Machine-learning estimates, not calculations

1. TiN (001)/FeB-type HfSi (210) interface: ML-estimated r²SCAN+rVV10 (remark: this method has passed no lab check, and failed one on pairs that react) reversible work per unit area to separate the interface into two free surfaces 1.73 J m⁻²
2. film of fcc Pt (100) on oP10-CrB4 (101): ML-estimated r²SCAN+rVV10 work per unit area to separate the interface into two free surfaces 4.65 J m⁻²
3. film of cubic Fe (100) on tetragonal CrO2 (100): ML-estimated r²SCAN+rVV10 work per unit area to separate the interface into two free surfaces 2.13 J m⁻²
4. Pm-3m VRh3(100) on Pnma Ru4Si3(001): ML-estimated r²SCAN+rVV10 work per unit area to separate the interface into two free surfaces 5.04 J m⁻²